Output of a DFT surrogate:

We ran ML-G0W0 with spin-orbit coupling on tetragonal Sn2CuCoZr2 (P-4m2) and found that its predicted band-gap energy is 0.48 eV.
When KHfF5 (P-1) is calculated with ML-PBE0, the predicted band-gap energy is 9.88 eV.
When tetragonal SnHg2S4 (I-4) is calculated with ML-HSE06, the predicted band-gap energy is 1.60 eV.
When CaGa(CO3)F2 (Ccc2) is calculated with ML-HSE06, the predicted band-gap energy is 5.86 eV.